Surrogate-model predictions

Pd20Te7(11-20) (R-3)/Ba2OTe(001) (P4/nmm) stack; ML-predicted r2SCAN+rVV10 (remark: this method failed a lab check: work of separation); work of separation W_sep 0.9 J m-2
Au(111) bonded to C49-type HfSi2(111); ML-predicted r2SCAN+rVV10 (remark: this method has passed no lab check, and failed one on pairs that react); work of separation W_sep 2.3 J m-2
I4/mmm Pa(110) on I4/mcm Fe2B(001); ML-predicted r2SCAN+rVV10; work of separation W_sep 5.1 J m-2
K2PdCl4(201) (P4/mmm)/Cu2O(110) (Pn-3m) stack; ML-predicted r2SCAN+rVV10; work of separation W_sep 0.6 J m-2
I-42m V3S(110) on Pm-3m MgAu(110); ML-predicted r2SCAN+rVV10; work of separation W_sep 2.1 J m-2
Zr5Si3(10-10) (P6_3/mcm)/LaZn(100) (Pm-3m) stack; ML-predicted r2SCAN+rVV10; work of separation W_sep 2.9 J m-2
Fm-3m Co(100) on P41212 SiO2(101); ML-predicted r2SCAN+rVV10 (remark: this method failed a lab check: work of separation); work of separation W_sep 1.8 J m-2
P63/mmc V2AlC(10-10) on Fm-3m InTe(100); ML-predicted r2SCAN+rVV10; work of separation W_sep 1.1 J m-2